All values below are estimates from a machine-learned model of what the named method would give, not calculations or measurements. Some random noise has been added.

When the first-neighbour pair formed by a single Ga atom replacing Ge and one Ti atom in place of a host Ge atom in Ge is treated with ML-HSE06, the pair binding energy (neutral charge states, negative if unbound) is 0.0 eV.
System: one Li atom in an interstitial position at the buried interface of Rh-covered Ge(001) (remark: an idealized interface); functional: ML-r2SCAN; interface segregation energy (lowest-energy interface site minus semiconductor bulk site): about -1.2 eV.
According to ML-HSE06, the neutral-pair binding energy (positive when the pair is more stable than its separate neutral parts) for the Pt_Ge substitutional defect immediately neighbouring the Fe_Si substitutional defect in SiGe, ordered as zinc blende (the real alloy is random) equals about 1.0 eV.
The neutral complex binding energy that ML-HSE06 assigns to Mg substituting for C as a nearest neighbour of an extra Li atom between lattice sites in diamond is 4.87 eV.
Going by ML-r2SCAN+rVV10, the relaxed interfacial work of separation for the Bi(0001)/anti-CdI2-type Ta2C(01-12) stack with an amount of H equivalent to 1.50 ML between the layers (remark: this method has passed no lab check, and failed one on pairs that react) should be 0.8 J/m2.
With the ML-r2SCAN functional, the work of separation after relaxation for baddeleyite-type HfO2(111) covered first with 8.2e14 B atoms per square centimetre and then with Hf(0001) (remark: not checked against measurements) works out to about 1.5 J/m².
For a system consisting of the NiAl (CsCl type)/Si(110) heterointerface hosting the N-on-Si substitution (remark: an idealized interface), the ML-r2SCAN dopant segregation energy (positive if the dopant prefers the semiconductor interior to every interface site) is -2.4 eV.
The value we adopt for the ML-r2SCAN segregation energy (dopant energy at the best interface site minus that inside the semiconductor) of the Cu interstitial located at the Si(001)/NbC boundary (remark: an idealized interface) is about -1.9 eV.
Modelling an overlayer of Al(111) on B-ended aluminium diboride-type TaB2(0001) with F at 0.11 monolayer coverage at the buried interface (remark: not checked against measurements) with ML-r2SCAN, one finds that the relaxed separation energy per unit area is 1.4 J/m2.
For substitutional Cd on the Si site paired with one Zr atom in place of a host Si atom at nearest-neighbour distance in silicon, we find the ML-HSE06 association energy (energy released on pairing, with all species neutral) to be 1.08 eV.
We report the ML-HSE06 pair stabilization energy (energy saved by combining two neutral defects into a neutral complex) for the nearest-neighbour pair of Fe occupying one Si site and O at an interstitial site in SiC (P63mc) as 1.5 eV.
